Surrogate-model predictions

When a C dopant on a Zr site adjacent to a Si dopant on a Zr site in monoclinic zirconia is calculated with ML-predicted HSE (remark: shallow levels aren't counted), the (5−/4−) thermodynamic transition level above the valence band edge is 5.09 eV. We ran surrogate HSE on a Sn dopant on an Al site adjacent to a Cu interstitial in α-alumina (remark: shallow levels aren't counted) and found that its (0/2+) thermodynamic transition level above the valence band edge is 5.12 eV.